Estimated by a model fitted to DFT

Compound	Symmetry	System	Functional	Remark	Result
α-quartz SiO2	P3221	Si on O's site next to interstitial Cr	estimated hybrid DFT (HSE06)	shallow levels aren't counted	transition level above valence band (0/-1) 5.86 eV
alpha-GaN	-	Si$_{\mathrm{Ga}}$–Be$_{\mathrm{i}}$	ML-estimated hybrid DFT (HSE06)	-	binding energy (positive if they attract) (Si_Ga(+1) + Be_i(+2) → Si_Ga–Be_i(+3)) -0.97 eV
2H-MoS$_{2}$	P6$_{3}$/mmc, #194	Ti$_{\mathrm{Mo}}$–Be$_{\mathrm{i}}$	ML-hybrid DFT (HSE06)	-	binding energy (positive if they attract) (Fermi level at the conduction band's bottom) 1.26 eV
bulk 2H-WS$_{2}$	P6$_{3}$/mmc, #194	interstitial In diffusion, charge state +1	ML-DFT (r2SCAN)	-	migration barrier 1.47 eV
zincblende GaSb	-	O$_{\mathrm{Sb}}$–Si$_{\mathrm{Sb}}$	surrogate hybrid DFT (HSE06)	-	binding energy (positive if they attract) (Fermi level at the conduction band's bottom) -0.08 eV
β-Ga$_{2}$O$_{3}$	C2/m, #12	interstitial Fe diffusion, charge state +1	ML-DFT (r2SCAN)	-	migration barrier 0.14 eV
SiC	F-43m	S migration by the interstitial mechanism, 3C, charge -2	surrogate DFT (r2SCAN)	-	migration barrier 1.9 eV
c-In$_{2}$O$_{3}$	-	In$_{\mathrm{O}}$–La$_{\mathrm{In}}$	ML-estimated hybrid DFT (HSE06)	-	binding energy (positive if they attract) (In_O(-1) + La_In(0) → In_O–La_In(-1)) 0.2 eV
cuprite (Cu$_{2}$O)	-	Cd$_{\mathrm{Cu}}$–Mn$_{\mathrm{i}}$	surrogate hybrid DFT (HSE06)	shallow levels aren't counted	transition level above valence band (+3/+2) 0.09 eV
zinc-blende GaAs	F-43m	interstitial Be next to interstitial C	ML-predicted hybrid DFT (HSE06)	-	binding energy (positive if they attract) (Be_i(+2) + C_i(-1) → Be_i–C_i(+1)) 1.76 eV
monoclinic ZrO$_{2}$	P2$_{1}$/c, #14	interstitial Mo diffusion, charge state +3	estimated DFT (r2SCAN)	-	migration barrier 2.49 eV
cubic CdTe	-	Cl$_{\mathrm{Te}}$–Ti$_{\mathrm{Cd}}$	ML-predicted hybrid DFT (HSE06)	shallow levels aren't counted	transition level above valence band (+3/+1) 0.31 eV
monoclinic HfO2	P21/c	B on Hf's site next to Te on O's site	estimated hybrid DFT (HSE06)	shallow levels aren't counted	transition level above valence band (+3/+1) 1.93 eV
wurtzite ZnO	-	Na$_{\mathrm{Zn}}$–Ti$_{\mathrm{Zn}}$	ML-predicted hybrid DFT (HSE06)	-	binding energy (positive if they attract) (between neutral defects) 3.4 eV
Al2O3	C2/m	Fe migration by the interstitial mechanism, θ-phase, charge +2	estimated hybrid DFT (HSE06)	-	migration barrier 0.51 eV
CuAu-I ordered InGaAs$_{2}$	P-4m2, #115	Te$_{\mathrm{As}}$–H$_{\mathrm{i}}$, long-range-ordered alloy	surrogate hybrid DFT (HSE06)	shallow levels aren't counted	transition level above valence band (+2/0) 0.54 eV
Hf1 O4 Zr1	Pc, #7	Ba$_{\mathrm{Zr}}$–Sr$_{\mathrm{Hf}}$, long-range-ordered alloy	estimated hybrid DFT (HSE06)	shallow levels aren't counted	transition level above valence band (+1/0) 0.68 eV
A-type La$_{2}$O$_{3}$	-	V$_{\mathrm{O}}$–C$_{\mathrm{i}}$	ML-predicted hybrid DFT (HSE06)	-	binding energy (positive if they attract) (v_O(+2) + C_i(+2) → v_O–C_i(+4)) 0.31 eV
zircon-type HfSiO$_{4}$	-	Al$_{\mathrm{Si}}$–V$_{\mathrm{Hf}}$	ML-predicted hybrid DFT (HSE06)	shallow levels aren't counted	transition level above valence band (-3/-4) 2.6 eV
zircon-type ZrSiO$_{4}$	I4$_{1}$/amd, #141	interstitial Ta diffusion, charge state +1	surrogate DFT (r2SCAN)	-	migration barrier 0.66 eV
alpha-quartz GeO$_{2}$	P3$_{1}$21, #152	As$_{\mathrm{O}}$–Mg$_{\mathrm{Ge}}$	ML-estimated hybrid DFT (HSE06)	shallow levels aren't counted	transition level above valence band (0/-1) 3.51 eV
diamond cubic Si	-	As$_{\mathrm{Si}}$–Cr$_{\mathrm{i}}$	ML-hybrid DFT (HSE06)	-	binding energy (positive if they attract) (between neutral defects) 0.16 eV
zinc-blende InP	F-43m	Mn on In's site next to Si on P's site	ML-hybrid DFT (HSE06)	-	binding energy (positive if they attract) (Fermi level at the valence band's top) 0.71 eV
rhombohedral LaAlO$_{3}$	R-3c, #167	interstitial Pd diffusion, charge state +4	estimated DFT (r2SCAN)	-	migration barrier 2.63 eV